Estimates, from a fitted model

Columns: ML-estimated low-frequency dielectric constant; ML-estimated band gap [eV]; ML-estimated highest optical phonon frequency [cm-1]
Ti2Ir4Cl2O11 13.2, 1.49, 820
Ba2NbIn0.92Dy0.08La0.036O6.05 31.8, 3.70, 798
PrSO4Cl 9.5, 6.57, 1151
cubic Dy2HgS4 (Fd-3m, cubic) 16.2, 1.86, 331
In0.9B0.1N 13.5, 1.20, 818
ErNbO4 18.2, 4.95, 816
Rb0.98Cs0.02MnF3 7.6, 7.38, 384
Sr5Ta2Nb1.8Bi0.2O15 36.3, 3.84, 891
melilite-type Sr2Si2CuO7 8.0, 3.25, 1035
Ca2ZrRuO6 24.1, 1.14, 750
K18Nd2Co7SiO21 9.3, 2.17, 755
orthorhombic AgTa0.25Nb0.75O3 (Pbcm, orthorhombic) 248, 2.82, 832
Mg0.9Be0.1O 10.2, 7.65, 626
Ta3Ca3BO12 30.2, 4.51, 1213
Bi0.62Y0.38VO4 28.3, 2.58, 893
SrSiIrO5 13.0, 1.05, 938